Compound	Method	Remark	Result
non-crystalline SiO2-MgO (molar ratio 64:36)	ML-HSE06	a learned potential made the glass	estimated band gap including tail states 5.5 eV
amorphous Ge13As13S8Te66	ML-r²SCAN+D3	a learned potential made the glass	estimated band gap (tail states excluded) 1.0 eV
non-crystalline Ge58Te29Sb13	ML-HSE06	a learned potential made the glass	estimated band gap (tail states excluded) 1.3 eV
amorphous Si46Al42Ta12 oxynitride with 21% N	ML-r2SCAN	a learned potential made the glass	estimated band gap including tail states 3.1 eV